Estimated by a model fitted to DFT

| crystal | symmetry | case | method | binding energy (positive if they attract) (between neutral defects) [eV] |
|---|---|---|---|---|
| α-quartz SiO2 | P3221 | C on O's site next to Li on Si's site | ML-estimated HSE06 | 6.4 |
| monoclinic ZrO2 | - | substitutional barium on the zirconium sublattice paired with a Ti_Zr substitution | surrogate HSE06 | 1.01 |